Machine-learning estimates (not first-principles results)

Within ML-r2SCAN, monoclinic CaNi5O6 (#12) is found to have a mean lattice thermal conductivity with one isotope of each element at 300 K by the Boltzmann equation in r2SCAN of 13.1 W/(m K).
Within ML-r²SCAN+rVV10, orthorhombic BaCuTiSe3 (#63) is found to have a mean lattice thermal conductivity with one isotope of each element at 300 K by the Boltzmann equation in r2SCAN of 2.35 W/(m K).
monoclinic RbNaY2Ta2SnO10 (#5) (temp. 300 K) was studied in ML-r2SCAN, where its isotopically pure lattice thermal conductivity equals 2.31 W/(m K).
Within ML-r²SCAN+U, triclinic NiMoF6 (#2) (temp. 300 K) is found to have an isotopically pure lattice thermal conductivity of 5.6 W/(m K).
Within ML-r²SCAN+rVV10, Sn2SSe (R3m) is found to have a mean lattice thermal conductivity with one isotope of each element at 300 K by the Boltzmann equation in r2SCAN of 1.58 W/(m K).
Within ML-r2SCAN, triclinic CsCa3Pd5F17 (#1) (temp. 300 K) is found to have an isotopically pure lattice thermal conductivity of 1.09 W/(m K).
trigonal ScGaIrO6 (#163) (temp. 300 K) was studied in ML-r2SCAN, where its isotopically pure lattice thermal conductivity equals 8.5 W/(m K).
Within ML-r2SCAN, Na3Ce2PuS6 (C2/m) (temperature: 300) is found to have a mean lattice thermal conductivity with one isotope of each element at 300 K by the Boltzmann equation in r2SCAN of 2.58 W/(m K).
Within ML-r2SCAN, cubic Rb8Ni3H12Br2 (#221) (temperature: 300) is found to have a mean lattice thermal conductivity with one isotope of each element at 300 K by the Boltzmann equation in r2SCAN of 0.91 W/(m K).
Within ML-r2SCAN, triclinic AcLaYTaO7 (#2) (temp. 300 K) is found to have an isotopically pure lattice thermal conductivity of 2.19 W/(m K).
Within ML-r2SCAN, trigonal TmAgS2 (#156) (temperature: 300) is found to have a mean lattice thermal conductivity with one isotope of each element at 300 K by the Boltzmann equation in r2SCAN of 1.21 W/(m K).
Within ML-r2SCAN, alpha-GaF3 (temperature: 300) is found to have a mean lattice thermal conductivity with one isotope of each element at 300 K by the Boltzmann equation in r2SCAN of 12.6 W/(m K).
Within ML-r2SCAN, tetragonal CdSnAs2 (#122) (temperature: 300) is found to have a mean lattice thermal conductivity with one isotope of each element at 300 K by the Boltzmann equation in r2SCAN of 8.4 W/(m K).
Within ML-r2SCAN, Ca2TeO5 (C2/c) (at 300 K) is found to have an isotopically pure lattice thermal conductivity of 5.4 W/(m K).
Within ML-r2SCAN, orthorhombic GaNbO4 (#65) (temp. 300 K) is found to have an isotopically pure lattice thermal conductivity of 9.2 W/(m K).
cubic NaNd3O5 (#206) (temp. 300 K) was studied in ML-r2SCAN, where its isotopically pure lattice thermal conductivity equals 5.1 W/(m K).